crystal; symmetry; functional; result
SbSe5; Cm, No. 8; ML-r²SCAN+rVV10; volume-normalized absorption cross section of a small nanosphere in water (400–700 nm) 9.4 μm²/μm³
LiBr(110) (Fm-3m) on ThSe2(100) (Pnma); -; ML-r²SCAN+rVV10 with HSE06 band edges; band offset CBM(LiBr) − CBM(ThSe2) 3.46 eV